Estimates for ideal, clean interfaces

1. Ta2N(11-2-1) on top of NdHg(111): surrogate r2SCAN+rVV10 W_sep 2.71 J/m²